# Approximate values from a learned model for real and hypothetical materials

crystal, theory, remark, conduction offset (film less substrate) [eV]
film of LiCl(100) on InSb(111)A, ML-r2SCAN+rVV10 with HSE06 band edges, -, 3.91
film of Ta2O5(100) on RbLaO2(10-14), ML-r2SCAN+rVV10 with HSE06 band edges, -, -1.48
Pm-3m KMgF3(100) on I-42d AgGaTe2(101), ML-r2SCAN+rVV10 with HSE06 band edges, -, 4.31
film of MgSiN2(010) on ZnO(0001)A, ML-r2SCAN+rVV10 with HSE06 band edges, -, 3.47
"film of KCl(100) on ZnSe(111)B, lattice match 2", ML-r2SCAN+rVV10 with HSE06 band edges, -, 1.58
film of Sr3BiN(110) on Ba3V2O8(0001), ML-r2SCAN+rVV10 with HSE06 band edges, -, 0.05
F-43m ScPtSb(110) on Fm-3m Rb2Te(110), ML-r2SCAN+rVV10 with HSE06 band edges, -, 0.51
I4/mmm Ba2ZrS4(001) on P4/nmm BiOI(001), ML-r2SCAN+rVV10 with HSE06 band edges, -, 1.01
film of Cs2HgO2(101) on t-HfO2(001), ML-r2SCAN+rVV10 with HSE06 band edges, -, 1.54
P4/nmm AgLaOS(001) on F-43m BAs(110), ML-r2SCAN+rVV10 with HSE06 band edges, -, 0.60
P4/nmm TmOI(001) on I-42d CdSnAs2(100), ML-r2SCAN+rVV10 with HSE06 band edges, 4f levels left out, 2.12
film of Mg3Sb2(0001) on RhF3(01-12), ML-r2SCAN+rVV10 with HSE06 band edges, -, -0.82
film of Sb2S3(100) on cubic CdS(100), ML-r2SCAN+rVV10 with HSE06 band edges, -, -0.14
Fm-3m Na2Se(111) on P-43m Cu3NbSe4(110), ML-r2SCAN+rVV10 with HSE06 band edges, -, 0.58
R-3 ScCl3(0001) on Fm-3m NaBr(100), ML-r2SCAN+rVV10 with HSE06 band edges, -, -2.27
"C2/c Ta2O5(111) on C2/c ZnSiO3(110), fit 2", ML-r2SCAN+rVV10 with HSE06 band edges, -, -0.49
"film of Sr2SnS4(010) on Sb2Se3(100), lattice match 2", ML-r2SCAN+rVV10 with HSE06 band edges, -, 1.93
film of hexagonal MoTe2(0001) on Rb2TeCl6(110), ML-r2SCAN+rVV10 with HSE06 band edges, -, 0.01
film of WSe2(0001) on CrN(100), ML-r2SCAN+rVV10 with HSE06 band edges, -, -0.31
film of BaCu2S2(001) on InNbO4(010), ML-r2SCAN+rVV10 with HSE06 band edges, -, 0.26
"film of KBr(110) on SnO2(100), lattice match 2", ML-r2SCAN+rVV10 with HSE06 band edges, -, 3.37
film of Mg3Sb2(0001) on CdP2(100), ML-r2SCAN+rVV10 with HSE06 band edges, -, -0.61
Fm-3m PbS(100) on P4/nmm ThOTe(001), ML-r2SCAN+rVV10 with HSE06 band edges, -, 0.58
film of KMgH3(110) on MgRh2O4(110), ML-r2SCAN+rVV10 with HSE06 band edges, -, -0.25
"film of Ba2ZrO4(001) on Ba2OTe(001), lattice match 2", ML-r2SCAN+rVV10 with HSE06 band edges, -, 1.04
film of Na2O(110) on CuGaSe2(110), ML-r2SCAN+rVV10 with HSE06 band edges, -, 0.19
film of zinc-blende BN(110) on Sr3P2O8(01-12), ML-r2SCAN+rVV10 with HSE06 band edges, -, -0.60
film of MgPSe3(0001) on SnS(100), ML-r2SCAN+rVV10 with HSE06 band edges, -, -0.12
film of Li3TaO4(001) on CaO2(001), ML-r2SCAN+rVV10 with HSE06 band edges, -, 0.34
film of La2Sn2O7(100) on GaSb(100), ML-r2SCAN+rVV10 with HSE06 band edges, -, 0.39
film of MgCO3(10-14) on SrSe(100), ML-r2SCAN+rVV10 with HSE06 band edges, -, 0.80
film of P2O5(100) on cubic La2O3(110), ML-r2SCAN+rVV10 with HSE06 band edges, -, -2.33